{"compound": "Mg3SeS2", "space_group": "Cc", "method": "ML-r²SCAN", "F_vib including zero-point energy at 1000 K [meV/atom]": -323}
{"compound": "monoclinic Ba₁₆Zr₃Sn₁₂MoO₄₈", "space_group": "Cm", "method": "ML-r²SCAN", "Young's modulus (Y) [GPa]": 223}
{"compound": "orthorhombic VMnGe₂", "space_group": "Pbam", "method": "ML-r²SCAN", "Poisson's ratio σ": 0.175}
{"compound": "hexagonal Sr₅Cu₂Ga₅", "space_group": "P6₃/m", "method": "ML-r²SCAN", "lowest principal unscreened plasma frequency [eV]": 1.98}
{"compound": "a-Fe₈₉Al₁₁", "method": "ML-r²SCAN", "remark": "a learned potential made the glass", "average CN": 12.7}
{"compound": "NiLa4Sb5", "space_group": "P4/mmm", "method": "ML-r²SCAN", "mean imaginary part of the interband dielectric function from 800 to 2500 nm": 19.0}
{"compound": "trigonal Cs₃PbCd₂F₉", "space_group": "P3̄m1", "method": "ML-r²SCAN", "IR intensity of the most intense mode [km/mol]": 1375}
{"compound": "Ni3SiS4", "space_group": "Amm2", "method": "ML-r²SCAN", "Ranganathan–Ostoja-Starzewski anisotropy index": 0.91}
{"compound": "hexagonal Ba₂Sr₃MgAl₅", "space_group": "P6̄m2", "method": "ML-r²SCAN", "hyperbolic bandwidth [eV]": 0.000}
{"compound": "orthorhombic CrNbC", "space_group": "Pnma", "method": "ML-r²SCAN", "Ranganathan–Ostoja-Starzewski anisotropy index": 0.173}
{"compound": "MnTiGeO5", "space_group": "Pnma", "method": "ML-r2SCAN+U", "μ_0M_s [T]": 0.000}
{"compound": "monoclinic Sc₂CrFeSi₂C", "space_group": "Cm", "method": "ML-r²SCAN", "min. plasma freq. [eV]": 1.48}